These calculated values have been blurred a little, so none is exact.

As for O solute in Ag at 850 K, the segregation energy at the most favourable site with approximate r²SCAN comes out at about -0.84 eV.
Method: approximate r²SCAN; property: segregation energy at the most favourable site; structure: Co solute in Ru at 700 K; value: about -0.37 eV.
What does approximate r²SCAN give for the segregation energy at the most favourable site of Au solute in Ag at 750 K? 0.02 eV.
The segregation energy at the most favourable site that approximate r²SCAN assigns to Y solute in Rh at 850 K is -1.3 eV.
The segregation energy at the most favourable site obtained with approximate r²SCAN for Mn solute in Au at 750 K is about -0.13 eV.
